| Formula | Method | Remark | Valence offset (film less substrate) [eV] |
|---|---|---|---|
| I-42d CuGaS2(101) on Fm-3m ZrO2(110) | ML-r2SCAN+rVV10 with HSE06 band edges | - | 2.5 |
| cubic RbI (100)/wurtz-stannite Cu₂ZnSiS₄ (010) interface | ML-r2SCAN+rVV10 with HSE06 band edges | - | -0.8 |
| Pnma BaCu2Se2(101) on P213 FeSi(100), fit 3 | ML-r2SCAN+rVV10 with HSE06 band edges | - | 0.1 |
| R-3m BaTiF6(01-12) on P42/mnm TiO2(100) | ML-r2SCAN+rVV10 with HSE06 band edges | - | -2.8 |
| Pmmm KAuO2(010) on F-43m GaSb(110) | ML-r2SCAN+rVV10 with HSE06 band edges | - | -0.5 |
| rhombohedral Bi₂Te₂S (0001)/cubic CaSe (100) interface | ML-r2SCAN+rVV10 with HSE06 band edges | - | -0.2 |
| trigonal La₂O₂S (0001)/orthorhombic SrSnO₃ (010) interface | ML-r2SCAN+rVV10 with HSE06 band edges | - | 1.1 |
| rock-salt LiF (100)/tetragonal ZrO₂ (100) interface | ML-r2SCAN+rVV10 with HSE06 band edges | - | -2.9 |
| I-42d CuInSe2(110) on Fd-3m Ge(110), fit 2 | ML-r2SCAN+rVV10 with HSE06 band edges | - | -0.9 |
| trigonal SiO₂ (101̄0)/hexagonal CaP (101̄0) interface | ML-r2SCAN+rVV10 with HSE06 band edges | - | -4.6 |
| chalcopyrite CuBS₂ (101)/orthorhombic Ta₃N₅ (001) interface, fit 2 | ML-r2SCAN+rVV10 with HSE06 band edges | - | 0.6 |
| rhombohedral KNdTe₂ (101̄4)/cubic CsBr (110) interface | ML-r2SCAN+rVV10 with HSE06 band edges | 4f levels left out | 2.4 |